Machine-learning estimates, not calculations

Compound, Symmetry, System, Theory, Result
4H-SiC, P63mc, Cd on Si's site next to interstitial F, estimated hybrid DFT (HSE06), "complex binding energy (Cd_Si⁻¹ + F_i⁺¹ → (Cd_Si–F_i)⁰, energy cost of separating the pair) 1.3 eV"
m-hafnium dioxide, -, Li at the Hf position adjacent to C at the O position, surrogate hybrid DFT (HSE06), "complex binding energy (C_O⁺⁴ + Li_Hf⁻³ → (C_O–Li_Hf)⁺¹, energy cost of separating the pair) 4.69 eV"